Estimates, from a fitted model

Columns: ML-estimated coefficient of thermal conductivity [W m⁻¹ K⁻¹]; ML-estimated mean atomic volume [Å³]; ML-estimated nanoindentation hardness [gigapascals]; ML-estimated tensile modulus [gigapascals]; ML-estimated highest phonon frequency [cm⁻¹]
La3YbAsAuO10: 2.2, 14.72, 7.1, 130, 806
Sm2Ge2S7: 1.2, 23.3, 3.1, 61, 435
GeSb: 18, 26.3, 1.0, 59, 214
Ba$_{3}$GeTe$_{4}$: 0.8, 38.5, 1.6, 44, 151
Ba5Al1.5Ga0.5Sb6: 0.9, 36.3, 2.4, 48, 272
SrBiPbSe$_{3}$F: 0.67, 26.2, 1.0, 57, 225
GaKTe$_{2}$ (No. 140): 1.2, 32.1, 1.1, 30, 230
BaAl2GeSe6: 0.69, 26.6, 4.1, 48, 399
LiY$_{2}$AgSe$_{4}$: 1.3, 24.0, 2.1, 61, 263
Sr$_{3}$H$_{8}$O$_{7}$: 4.9, 10.95, 2.3, 50, 4142
CaHg$_{2}$Sb$_{2}$: 1.1, 27.8, 1.2, 41, 156
Dy$_{2}$Cu$_{24}$Ge$_{3}$Te$_{18}$S$_{3}$: 0.77, 21.7, 2.3, 60, 290
Ba$_{4}$Hf$_{3}$S$_{10}$: 1.0, 25.8, 3.1, 90, 400
Eu$_{2}$S$_{2}$Se: 1.9, 24.1, 2.4, 72, 260
GaSiTe3 (R-3): 1.1, 29.5, 1.7, 40, 497
K$_{3}$Rb$_{4}$Bi$_{2}$Pt$_{2}$Br$_{17}$: 0.31, 34.2, 0.67, 18, 219
BeSnP$_{2}$: 19, 19.68, 8, 130, 592
Mg$_{2}$Ge$_{0.1}$Si$_{0.9}$: 4.7, 21.4, 5.3, 110, 286
Te$_{6}$Si$_{2}$Fe$_{3}$: 1.9, 24.9, 2.3, 43, 471
Y$_{0.97}$Lu$_{0.03}$NiSb: 2.5, 20.9, 5.6, 140, 204
Al$_{0.7}$B$_{0.3}$N: 20, 9.33, 20, 360, 991
MgCuBi: 26, 21.3, 2.5, 78, 206
V$_{2}$Ba$_{4}$O$_{9}$: 1.7, 17.02, 3.9, 76, 859
Ca$_{4}$ZrP$_{4}$: 2.5, 23.8, 4.7, 80, 369